Machine-learning estimates, not calculations

1. zinc-blende Si0.5Ge0.5 in F-43m, no. 216, Na–vacancy complex (Na(i)–Vac(Si)), an ordered alloy: ML-predicted HSE (remark: shallow levels aren't counted) transition level above valence band (-1/-2) 0.69 eV
2. m-hafnium oxide, Nb–Nb complex (NbHf–NbHf): estimated HSE (remark: shallow levels aren't counted) transition level above valence band (0/-1) 4.45 eV
3. alpha-quartz silica in P3221, no. 154, vacancy–Sn complex (VSi–SnSi): ML-estimated HSE (remark: shallow levels aren't counted) transition level above valence band (-1/-2) 4.95 eV
4. zinc-blende aluminum arsenide in F-43m, no. 216, Mn–vacancy complex (Mn(i)–Vac(As)): ML-predicted HSE (remark: shallow levels aren't counted) transition level above valence band (0/-1) 1.78 eV
5. α-Al2O3 in R-3c, Sn on Al's site next to Ti on Al's site: ML-predicted HSE (remark: shallow levels aren't counted) transition level above valence band (-1/-2) 6.77 eV
6. InGaZnO4 (IGZO) in P2/m, no. 10, Ta–Re complex (TaZn–ReIn), an ordered alloy: estimated HSE (remark: shallow levels aren't counted) transition level above valence band (+6/+5) 1.25 eV
7. wurtzite aluminum nitride, B–As complex (BAl–AsN): ML-predicted HSE (remark: shallow levels aren't counted) transition level above valence band (+4/+3) 0.28 eV
8. alpha-calcium fluoride, Cl–Al complex (Cl(i)–Al(Ca)): estimated HSE (remark: shallow levels aren't counted) transition level above valence band (+3/+2) 0.43 eV
9. ordered Hf0.5Zr0.5O2 in Pc, no. 7, Co–Ga complex (Co(i)–Ga(Hf)), an ordered alloy: estimated HSE (remark: shallow levels aren't counted) transition level above valence band (+1/0) 3.03 eV
10. wurtzite gallium nitride, Cl–Sn complex (Cl(i)–Sn(Ga)): ML-estimated HSE (remark: shallow levels aren't counted) transition level above valence band (+2/+1) 1.81 eV
11. diamond cubic silicon, Mn–Li complex (Mn(i)–Li(i)): ML-estimated HSE (remark: shallow levels aren't counted) transition level above valence band (+1/0) 0.95 eV
12. baddeleyite (zirconia), Si–Li complex (SiZr–LiZr): ML-estimated HSE (remark: shallow levels aren't counted) transition level above valence band (+1/0) 0.8 eV
13. cubic Y2O3 in Ia-3, Ca on Y's site next to interstitial Fe: ML-predicted HSE (remark: shallow levels aren't counted) transition level above valence band (+2/+1) 1.69 eV
14. wurtzite zinc oxide in P63mc, no. 186, N–As complex (NO–AsO): ML-predicted HSE (remark: shallow levels aren't counted) transition level above valence band (+1/0) 1.3 eV
15. antiferrodistortive strontium titanate, Zn–Si complex (ZnTi–SiSr): estimated HSE (remark: shallow levels aren't counted) transition level above valence band (+2/0) 0.77 eV
16. quartz-type germanium dioxide, Y–Mg complex (YGe–MgGe): surrogate HSE (remark: shallow levels aren't counted) transition level above valence band (-2/-3) 4.36 eV
17. 4H-SiC in P63mc, Se on Si's site next to interstitial F: surrogate HSE (remark: shallow levels aren't counted) transition level above valence band (0/-1) 2.53 eV
18. zinc-blende ZnS, Nb–Ba complex (NbZn–BaZn): ML-HSE (remark: shallow levels aren't counted) transition level above valence band (0/-1) 3.08 eV
19. β-silicon nitride in P63/m, no. 176, vacancy–Nb complex (VSi–NbSi): ML-predicted HSE (remark: shallow levels aren't counted) transition level above valence band (+1/0) 0.29 eV
20. diamond-cubic germanium, Zn-vacancy complex (VGe–ZnGe): estimated HSE (remark: shallow levels aren't counted) transition level above valence band (0/-1) 0.06 eV
21. tungstenite (tungsten disulfide) in P63/mmc, no. 194, Ta–Si complex (TaW–SiW): surrogate HSE (remark: shallow levels aren't counted) transition level above valence band (-1/-2) 0.81 eV
22. hexagonal lanthanum oxide, Zn–Ge complex (ZnLa–GeLa): ML-predicted HSE (remark: shallow levels aren't counted) transition level above valence band (0/-2) 3.5 eV
23. h-BN in P63/mmc, Si on B's site next to Ti on B's site: estimated HSE (remark: shallow levels aren't counted) transition level above valence band (+1/0) 3 eV
24. wurtzite beryllium oxide, Cr–Sr complex (Cr(i)–Sr(Be)): ML-HSE (remark: shallow levels aren't counted) transition level above valence band (+1/0) 5.77 eV